Estimates for ideal, clean interfaces

Pm-3m BaSnO3(100) covered by R3m NiS(10-11) by surrogate r²SCAN+rVV10 (remark: this method failed a lab check: work of separation) → work of separation 1 J/m²
Pnma Na2S5(011) covered by Fm-3m Pd(100) by surrogate r²SCAN+rVV10 (remark: this method failed a lab check: work of separation) → work of separation 1.6 J/m²
P6/mmm LaZn5(10-10) on P6422 TaSi2(0001) by surrogate r²SCAN+rVV10 → work of separation 3.1 J/m²
Cmce P(010) on R-3m RbLuO2(10-14) by surrogate r²SCAN+rVV10 → work of separation 0.4 J/m²
P4/mmm FePt(001) on R-3m Bi3Se4(0001) by surrogate r²SCAN+rVV10 → work of separation 2.6 J/m²
I4/mmm TiGa3(101) on P6/mmm FeSn(10-10) by surrogate r²SCAN+rVV10 → work of separation 2.3 J/m²
Pnnm CrB4(001) on P63/mmc Ru(0001) by surrogate r²SCAN+rVV10 → work of separation 5.3 J/m²
Au(111) on VC(110) (rock salt structure) by surrogate r²SCAN+rVV10 (remark: this method has passed no lab check, and failed one on pairs that react) → work of separation 2.7 J/m²